K₂O₈Si₃Sn [P1, #1] by ML-hybrid DFT (HSE06) => predicted bandgap 4.74 eV
amorphous SiO2/HfO2 with an oxide layer of 50% Ca and 50% Th by ML-DFT (r2SCAN) (remark: a learned potential made the glass; this method failed a lab check; the HfO2 is largely crystalline) => ΔV_th -0.644 V
Pt₅Ga₃/c-BN(110) stack by ML-DFT (r2SCAN) => interfacial energy 3.56 J/m2
PoTeO4 [Pbca], (001) surface, from the bulk band edges by ML-hybrid DFT (HSE06) => valence band maximum below the vacuum level 6.47 eV
monolayer WS2 on Rh(110) by ML-r2SCAN+rVV10 with HSE06 band edges (remark: this method failed a lab check) => electron injection barrier 0.93 eV
brownmillerite Co₂La₂O₅ by ML-DFT (r2SCAN) => bulk modulus 115 GPa
amorphous 71.4SiO₂·9.9Al₂O₃·14.3ZnO·4.4ZrO₂ by ML-r2SCAN with HSE06's shift (remark: a learned potential made the glass; this method failed a lab check) => predicted optical band gap (Tauc) 5.75 eV
CaZn₂P₂(0001) (P3̄m1) deposited on Cu₂MgSiSe₄(110) (Pmn2₁) by ML-r2SCAN+rVV10 (remark: this method failed a lab check) => work of separation (WoS) 0.59 J/m2